{"formula": "Ca2FeNi", "sg": "Amm2", "xc": "ML-r2SCAN", "sunlight absorbed by an opaque piece [%]": 47.3}
{"formula": "ScTi3U4", "sg": "R-3m", "xc": "ML-r2SCAN", "sunlight absorbed by an opaque piece [%]": 33.1}